Output of a DFT surrogate for real and hypothetical materials.

Task: estimate the ML-HSE06 + SOC result for the interface of GaAs1−xPx (x = 0.0625) with AlxGa1−xAs (x = 0.875) on a (110) Ge substrate (remark: this method failed a lab check).
Answer: valence band step from Al0.875Ga0.125As to GaAs0.9375P0.0625 0.5 eV